Estimated by a model fitted to DFT

Calculations on antisite gallium on the arsenic sublattice next to an iron interstitial in zincblende GaAs with ML-HSE06 yield an association energy (> 0 is attractive) for EF = Ev + Eg/2 of 1.03 eV. Calculations on aluminum incorporated on the boron sublattice next to copper incorporated on the boron sublattice in h-BN (P63/mmc) with surrogate HSE06 yield an association energy (> 0 is attractive) for (Al_{B}-Cu_{B})[−] from Al_{B}[0] + Cu_{B}[−] of 0.41 eV.